Values estimated by a neural network for real and hypothetical materials.

We ran ML-DFT-PBEsol on Al9Ca4Cs4Cu3Ni2Tl4 in No. 139 and found that its estimated band gap is 0.00 eV. When the (21-30) face of Au4In2La2Mg5 in No. 187 is calculated with ML-DFT-r2SCAN, the electron work function is 3.56 eV. When a neutral oxygen-site vacancy in O6Si2SnZn in No. 15 (O-rich) is calculated with ML-DFT-r2SCAN, the defect formation energy is 5.06 eV. We ran ML-HSE06 + SOC on In0.5Al0.1875Ga0.3125As/In0.4375Al0.5Ga0.0625P, strained to In0.375Ga0.625As (001) (remark: this method failed a lab check) and found that its conduction band offset (In0.4375Al0.5Ga0.0625P relative to In0.5Al0.1875Ga0.3125As) is 0.37 eV. When substitutional lithium on the magnesium site in Mg6Se5Te in No. 12 is calculated with ML-DD-RSH-CAM (remark: further charges may be stable), the transition level ε(0/−1) measured from the VBM is 0.06 eV. We ran ML-DFT-r2SCAN on Li2O8W2Zn in No. 2 (at 300 K) and found that its κL (isotopically pure) is 3.8 W/(m·K). When substitutional vanadium on the hafnium site in HfO2 in No. 29 is calculated with ML-DFT-r2SCAN (remark: further charges may be stable), the transition level ε(+1/0) measured from the VBM is 1.97 eV. We ran ML-DFT-r2SCAN on CoCrTi8V2Zn2 in No. 38 and found that its K0 is 118 GPa.